Learned estimates of DFT results for possibly hypothetical materials

| compound | symmetry | system | theory | remark | result |
|---|---|---|---|---|---|
| monoclinic ordered Rb$_{0.75}$K$_{0.25}$AlF$_4$ | Pm | - | ML-DFT (r2SCAN) | - | B$_0$ 35.3 GPa |
| KBaY(BO3)2 | R3m | (11-20) surface, from the bulk band edges | ML-hybrid DFT (HSE06) | - | ionization energy 6.24 eV |
| a-ZrO$_2$ with a Ni$_3$Hf metal gate | - | - | ML-DFT (r2SCAN) | a learned potential made the glass; this method failed a lab check | eWF 4.05 eV |
| monoclinic ordered Zn$_{0.75}$CdHg$_{0.25}$GeS$_4$ | Cc | - | ML-GW (G0W0 from HSE06) | - | predicted band gap 3.35 eV |